Machine-learning estimates, not calculations

{"compound": "P4/nmm BiOI(001) on I-42m Cu2ZnGeSe4(001)", "method": "ML-predicted r2SCAN+rVV10", "work of interfacial separation [J/m²]": 0.41}
{"compound": "MoSi2(001) [I4/mmm] covered by HfC(100) [Fm-3m]", "method": "ML-predicted r2SCAN+rVV10", "work of interfacial separation [J/m²]": 4.1}
{"compound": "I4/mcm TlInTe2(110) on Fm-3m Li2S(111)", "method": "ML-predicted r2SCAN+rVV10", "work of interfacial separation [J/m²]": 0.28}
{"compound": "GaF3(10-14) [R-3c] covered by Rb2PbCl6(110) [Fm-3m]", "method": "ML-predicted r2SCAN+rVV10", "work of interfacial separation [J/m²]": 0.49}
{"compound": "SnO2(101) [P4_2/mnm] covered by Pd5B2(100) [C2/c]", "method": "ML-predicted r2SCAN+rVV10", "remark": "this method failed a lab check: work of separation", "work of interfacial separation [J/m²]": 3.11}
{"compound": "SnTe(100) [Fm-3m] covered by MgO2H2(0001) [P-3m1]", "method": "ML-predicted r2SCAN+rVV10", "work of interfacial separation [J/m²]": 0.23}
{"compound": "Ce(111) on top of Hf-terminated SrHfO3(101)", "method": "ML-predicted r2SCAN+rVV10", "remark": "this method failed a lab check: a work of adhesion's change between two substrates", "work of separation (WoS) [J/m²]": 1.84}
{"compound": "AlInN2(110) [Pmc2_1] [wurtzite (10-10)] covered by TiO(201) [C2/m]", "method": "ML-predicted r2SCAN+rVV10", "remark": "this method failed a lab check: work of separation", "work of interfacial separation [J/m²]": 2.41}
{"compound": "KI(100) [Fm-3m] covered by Fe3Al2Si4(010) [Cmcm]", "method": "ML-predicted r2SCAN+rVV10", "remark": "this method failed a lab check: work of separation", "work of interfacial separation [J/m²]": 0.39}
{"compound": "Cu2SiS3(010) [Cc] covered by Pm(0001) [P6_3/mmc]", "method": "ML-predicted r2SCAN+rVV10", "remark": "this method failed a lab check: work of separation", "work of interfacial separation [J/m²]": 2.26}
{"compound": "Rh(001) on top of W-terminated W2B(001)", "method": "ML-predicted r2SCAN+rVV10", "remark": "this method has passed no lab check, and failed one on pairs that react", "work of separation (WoS) [J/m²]": 6.66}
{"compound": "Ni3Se2(10-11) [R32] covered by NbN(10-10) [P-6m2]", "method": "ML-predicted r2SCAN+rVV10", "work of interfacial separation [J/m²]": 1.29}